Compound, Symmetry, Case, Functional, Remark, Result
hexagonal TaRh2B2(10-11) slab, P63/mmc, -, ML-r2SCAN, -, surface energy 2.4 J/m²
CaSi2 on GaN(0001), -, -, ML-r2SCAN with HSE06 band edges, this method failed a lab check, electron barrier 0.6 eV
tetragonal NdAgOS, P4/nmm, -, ML-r2SCAN, without LO-TO splitting, highest zone-center phonon 498 cm⁻¹
IrZn2Sb, Pnma, (100) surface, ML-r2SCAN+rVV10, -, work function 4.5 eV
trigonal Na14Cd2O9, P-3, Cl_O, ML-r2SCAN with HSE06 band edges, further charges may be stable, transition level above valence band (+1/0) 2.8 eV
LiBiSiS4, P4/nnc, (112) surface, ML-r2SCAN, -, ionization energy 6.1 eV
cubic Ca3BiN, Pm-3m, C_N, ML-r2SCAN with HSE06 band edges, further charges may be stable, transition level above valence band (0/-1) 0.5 eV
orthorhombic Sr2MgSb2, Cmc21, -, ML-r2SCAN and r2SCAN+rVV10, -, static dielectric constant 14
monoclinic K2TiO3, C2/c, -, ML-r2SCAN, -, electronic permittivity 3.0
tetragonal BaTbSb, I4/mmm, -, ML-r2SCAN+rVV10, -, formation energy -1.0 eV per atom
bilayer CoTe, -, -, ML-r2SCAN+rVV10, this method failed a lab check, work of separation 0.37 J/m²
orthorhombic Sr4Mn3O10, Cmce, "O vacancy (v_O) diffusion, ion charge: -2, path: the easiest", ML-HSE06 on a learned potential's paths, -, migration barrier 0.5 eV